Predictions of a model fitted to DFT.

film of cubic MgAl2O4 (110) on cubic InSb (100); ML-r2SCAN+rVV10 (remark: this method failed a lab check); work of separation W_sep 0.76 J m-2
film of tetragonal La2Pd2O5 (100) on sillenite Bi12SiO20 (110); ML-r2SCAN+rVV10 (remark: this method failed a lab check); work of separation W_sep 1.16 J m-2
film of cubic HfC (100) on orthorhombic FeSe2 (010); ML-r2SCAN+rVV10 (remark: this method failed a lab check); work of separation W_sep 0.98 J m-2
film of rhombohedral CuGaO2 (01-12) on orthorhombic Sr3GeO (100); ML-r2SCAN+rVV10 (remark: this method failed a lab check); work of separation W_sep 0.97 J m-2
film of AlB2-type ThNi2 (10-11) on rhombohedral Al2O3 (0001); ML-r2SCAN+rVV10 (remark: this method failed a lab check); work of separation W_sep 2.10 J m-2
film of hexagonal WN (10-12) on tetragonal Zr2Si (101); ML-r2SCAN+rVV10 (remark: this method failed a lab check); work of separation W_sep 4.52 J m-2
film of monoclinic As2S3 (010) on tetragonal CdSnAs2 (110); ML-r2SCAN+rVV10 (remark: this method failed a lab check); work of separation W_sep 0.29 J m-2
film of monoclinic Y2SiO5 (10-1) on β-Mo2N (001); ML-r2SCAN+rVV10 (remark: this method failed a lab check); work of separation W_sep 1.54 J m-2
film of MAX-phase Zr2InN (0001) on monoclinic NbSb2 (10-1); ML-r2SCAN+rVV10 (remark: this method failed a lab check); work of separation W_sep 2.82 J m-2
P-3m1 CaMg2Bi2(0001) on I-42d CdGeAs2(100); ML-r2SCAN+rVV10 (remark: this method failed a lab check); work of separation W_sep 0.84 J m-2
film of B2 TiTc (111) on tetragonal Ba2HfS4 (001); ML-r2SCAN+rVV10 (remark: this method failed a lab check); work of separation W_sep 1.69 J m-2
film of cubic CsF (100) on cubic AlP (110), lattice match 2; ML-r2SCAN+rVV10 (remark: this method failed a lab check); work of separation W_sep 0.38 J m-2
film of D03 LaMg3 (110) on marcasite-type OsSb2 (010); ML-r2SCAN+rVV10 (remark: this method failed a lab check); work of separation W_sep 2.01 J m-2
film of fcc Cu (111) on rhombohedral IrF3 (01-12); ML-r2SCAN+rVV10 (remark: this method failed a lab check); work of separation W_sep 1.59 J m-2
film of cubic SiC2N4 (110) on cubic TbHg (110); ML-r2SCAN+rVV10 (remark: this method failed a lab check); work of separation W_sep 1.24 J m-2
film of WC-type MoP (0001) on orthorhombic BaCO3 (100); ML-r2SCAN+rVV10 (remark: this method failed a lab check); work of separation W_sep 1.08 J m-2
film of cubic ScAl3 (100) on rhombohedral BaSnF6 (11-20); ML-r2SCAN+rVV10 (remark: this method failed a lab check); work of separation W_sep 1.37 J m-2
film of orthorhombic Tl2BeF4 (001) on tetragonal AgGaSe2 (101); ML-r2SCAN+rVV10 (remark: this method failed a lab check); work of separation W_sep 0.42 J m-2
film of fcc Au (111) on orthorhombic MoO3 (100); ML-r2SCAN+rVV10 (remark: this method failed a lab check); work of separation W_sep 0.44 J m-2
film of tetragonal MoO2 (100) on hexagonal Ru (0001); ML-r2SCAN+rVV10 (remark: this method failed a lab check); work of separation W_sep 2.36 J m-2
film of C15 HfMo2 (111) on cubic ZrO2 (111); ML-r2SCAN+rVV10 (remark: this method failed a lab check); work of separation W_sep 2.27 J m-2
film of 1T-PtTe2 (0001) on cubic HfRu (110); ML-r2SCAN+rVV10 (remark: this method failed a lab check); work of separation W_sep 1.98 J m-2
Pm-3m HfRu(110) on I4/mmm Ca4As2O(001); ML-r2SCAN+rVV10 (remark: this method failed a lab check); work of separation W_sep 1.53 J m-2
film of cubic TiN (100) on cubic Sc4C3 (100); ML-r2SCAN+rVV10 (remark: this method failed a lab check); work of separation W_sep 1.96 J m-2